Estimates for ideal, clean interfaces

When a cubic NbO(100)/cubic NdSe(100) stack is calculated with ML-r²SCAN+rVV10, the work of separation W_sep is 2.37 J/m^2.
We ran ML-r²SCAN+rVV10 on a NaCl-type GdSb(100)/face-centered cubic Pd(110) stack and found that its work of separation W_sep is 3.11 J/m^2.
When P3121 IrGe4(10-11) on Fm-3m HfN(100) is calculated with ML-r²SCAN+rVV10, the work of separation W_sep is 2.19 J/m^2.
We ran ML-r²SCAN+rVV10 on I-42d CuAlS2(101) on R-3 BaSnF6(11-20) and found that its work of separation W_sep is 0.89 J/m^2.
We ran ML-r²SCAN+rVV10 on Fm-3m ThP(100) on Pm-3m NdZn(100) and found that its work of separation W_sep is 1.8 J/m^2.
When a hexagonal TiB₂(101̄1)/monoclinic Nb₂Se₃(101̄) stack is calculated with ML-r²SCAN+rVV10, the work of separation W_sep is 1.17 J/m^2.
When a hexagonal Zr(101̄0)/hexagonal Nb₂AlC(0001) stack is calculated with ML-r²SCAN+rVV10, the work of separation W_sep is 4.25 J/m^2.
We ran ML-r²SCAN+rVV10 on an α-Li₂O(111)/rhombohedral RbTbSe₂(0001) stack and found that its work of separation W_sep is 0.2 J/m^2.
When the CoSi₂(110)–La(001) interface is calculated with ML-r²SCAN+rVV10 (remark: this method has passed no lab check, and failed one on pairs that react), the work of separation W_sep is 3.06 J/m^2.
When a cubic BAs(111)A/trigonal TiS₂(0001) stack is calculated with ML-r²SCAN+rVV10, the work of separation W_sep is 1.67 J/m^2.
When a cubic CoAl(100)/hexagonal NbAu₂(112̄0) stack is calculated with ML-r²SCAN+rVV10, the work of separation W_sep is 5.27 J/m^2.
When P213 CoSi(111) on Pm-3n Cr3Si(100) is calculated with ML-r²SCAN+rVV10, the work of separation W_sep is 4.38 J/m^2.
We ran ML-r²SCAN+rVV10 on a cubic YZn(111)/cubic RuAl(111) stack and found that its work of separation W_sep is 4.24 J/m^2.
We ran ML-r²SCAN+rVV10 on the WSi₂(110)–Be(0001) interface (remark: this method has passed no lab check, and failed one on pairs that react) and found that its work of separation W_sep is 2.89 J/m^2.
When a tetragonal FePt(001)/orthorhombic Ca₂SnO₄(101) stack is calculated with ML-r²SCAN+rVV10 (remark: this method failed a lab check: work of separation), the work of separation W_sep is 1.39 J/m^2.
We ran ML-r²SCAN+rVV10 on Pm-3m YMg(100) on P213 CoSi(100) and found that its work of separation W_sep is 3.07 J/m^2.
We ran ML-r²SCAN+rVV10 on a W5Si3-type V₅Si₃(101)/hexagonal Nb₅N₆(0001) stack and found that its work of separation W_sep is 3.22 J/m^2.
When P-31c Ti3O(0001) on Fm-3m Ni(111) is calculated with ML-r²SCAN+rVV10, the work of separation W_sep is 5.63 J/m^2.
We ran ML-r²SCAN+rVV10 on Fm-3m Cu(100) on R-3m RbPrSe2(10-11) (remark: this method failed a lab check: work of separation) and found that its work of separation W_sep is 0.76 J/m^2.
When a tetragonal Ti₅Si₄(101)/K2NiF4-type Ba₂ZrS₄(001) stack is calculated with ML-r²SCAN+rVV10 (remark: this method failed a lab check: work of separation), the work of separation W_sep is 1.22 J/m^2.
We ran ML-r²SCAN+rVV10 on the TiSi(001)–Tl(0001) interface (remark: this method has passed no lab check, and failed one on pairs that react) and found that its work of separation W_sep is 1.32 J/m^2.
We ran ML-r²SCAN+rVV10 on I4/mmm NbGa3(101) on Cmcm CaTi2O4(001) and found that its work of separation W_sep is 1.48 J/m^2.
We ran ML-r²SCAN+rVV10 on R32 Ni3S2(10-11) on P4mm BaTiO3(110) (remark: this method failed a lab check: work of separation) and found that its work of separation W_sep is 1.1 J/m^2.
When the W₂C(111)–Ir(111) interface is calculated with ML-r²SCAN+rVV10 (remark: this method has passed no lab check, and failed one on pairs that react), the work of separation W_sep is 4.4 J/m^2.
When a tetragonal Pd₄S(110)/rock-salt NiO(100) stack is calculated with ML-r²SCAN+rVV10 (remark: this method failed a lab check: work of separation), the work of separation W_sep is 1.67 J/m^2.
When a NaCl-type KH(110)/tetragonal ZnGeAs₂(101) stack is calculated with ML-r²SCAN+rVV10, the work of separation W_sep is 0.86 J/m^2.
When a cubic CoSi₂(111)/orthorhombic Sc₂Se₃(001) stack is calculated with ML-r²SCAN+rVV10 (remark: this method failed a lab check: work of separation), the work of separation W_sep is 0.85 J/m^2.
We ran ML-r²SCAN+rVV10 on R-3m CuRhO2(01-12) on I4mm Pb2ZrTiO6(100) [perovskite (110)] and found that its work of separation W_sep is 1.36 J/m^2.
We ran ML-r²SCAN+rVV10 on a rhombohedral MgTiO₃(101̄4)/orthorhombic inverse perovskite Sr₃SiO(100) stack and found that its work of separation W_sep is 0.98 J/m^2.
When Fm-3m Rh(111) on R-3m CdCN2(01-12) is calculated with ML-r²SCAN+rVV10 (remark: this method failed a lab check: work of separation), the work of separation W_sep is 1.35 J/m^2.
When a cubic V₃Sb(111)/tetragonal Nb₄O₅(201) stack is calculated with ML-r²SCAN+rVV10, the work of separation W_sep is 2.77 J/m^2.
When a cubic ScAl₃(100)/cubic RuTe₂(100) stack is calculated with ML-r²SCAN+rVV10 (remark: this method failed a lab check: work of separation), the work of separation W_sep is 1.54 J/m^2.